ML-r2SCAN+rVV10 predicts that CsTaBr6 (cesium hexabromotantalate(V)) in R-3 has a predicted E_g of 2.25 eV.
ML-r2SCAN+rVV10 gives Pb(111) on B-ended Mo2B(001) (CuAl2 structure) (remark: this method failed a lab check) a work of separation of 1.58 J m⁻².
ML-r2SCAN+rVV10 with HSE06 band edges predicts that Fm-3m AgCl(110) on Pa-3 MgTe2(110) has a ΔE_v (AgCl relative to MgTe2) of -1.15 eV.
ML-r2SCAN gives an isolated Nb solute atom in Ru (elemental ruthenium) in P6_3/mmc an E_sol relative to the pure solute element of -0.55 eV.